Estimated by a model fitted to DFT

| Compound | Method | Remark | Work of separation [J/m²] |
|---|---|---|---|
| Pt(111)/Rb$_{2}$Te(111) interface | ML-predicted r²SCAN+rVV10 | this method failed a lab check: work of separation | 0.98 |
| P63/mcm Ti5Si3(10-10) on F-43m CuI(110) | ML-predicted r²SCAN+rVV10 | this method failed a lab check: work of separation | 1.95 |
| Y$_{5}$Si$_{3}$(0001)/Pr$_{2}$O$_{2}$Se(0001) interface | ML-predicted r²SCAN+rVV10 | this method failed a lab check: work of separation | 1.58 |
| P63/mmc PtSn(10-10) on Pm-3m ScPt3(110) | ML-predicted r²SCAN+rVV10 | - | 3.35 |
| Cmcm NiB(110) on Cmcm CrB(111) | ML-predicted r²SCAN+rVV10 | - | 3.98 |
| I41/amd YSi2(101) on I4/mcm Co2B(101) | ML-predicted r²SCAN+rVV10 | - | 4.27 |
| Cmcm TiSi2(021) on Im-3m Li(110) | ML-predicted r²SCAN+rVV10 | - | 2.23 |
| Ta-terminated TaN(10$\bar{1}$2) (tungsten carbide type)/Pt$_{3}$Sn(111) interface | ML-predicted r²SCAN+rVV10 | this method has passed no lab check, and failed one on pairs that react | 4.46 |